ML estimates for possibly hypothetical materials.

Formula, Space group, Method, CB spin splitting [meV]
monoclinic InBi₂ScO₆, "P2₁/c, No. 14", ML-r2SCAN with spin–orbit coupling, 0
tetragonal BiBaS₂F, "P4/nmm, No. 129", ML-r2SCAN with spin–orbit coupling, 0
monoclinic TaBi₂NaO₆, "P2₁/c, No. 14", ML-r2SCAN with spin–orbit coupling, 0
Zn3PtO5, Pca21, ML-r2SCAN with spin–orbit coupling, 1
monoclinic SnBF₅, "Cc, No. 9", ML-r2SCAN with spin–orbit coupling, 26
monoclinic C₆H₂ClF₃, "Pc, No. 7", ML-r2SCAN with spin–orbit coupling, 0
monoclinic ScLaAg₂Te₄, "P2/m, No. 10", ML-r2SCAN with spin–orbit coupling, 0
monoclinic aluminum chloride, "C2/m, No. 12", ML-r2SCAN with spin–orbit coupling, 0
monoclinic ScSbS₃, "P2₁/m, No. 11", ML-r2SCAN with spin–orbit coupling, 0
C2H7N4O5LaHf, P21/c, ML-r2SCAN with spin–orbit coupling, 0
Ba4SbNI2, P2/m, ML-r2SCAN with spin–orbit coupling, 0
monoclinic Ag₆IBr₅, "C2/m, No. 12", ML-r2SCAN with spin–orbit coupling, 0
hexagonal Li₃Ca₄P₃O₁₅Se, "P6₃, No. 173", ML-r2SCAN with spin–orbit coupling, 0
orthorhombic Ba₂PO₄Cl, "Pbcm, No. 57", ML-r2SCAN with spin–orbit coupling, 0
hexagonal Y₂Ca₂O₅, "P6₃mc, No. 186", ML-r2SCAN with spin–orbit coupling, 0
monoclinic C₂H₈Co₂O₈P₂, "C2/m, No. 12", ML-r2SCAN with spin–orbit coupling, 0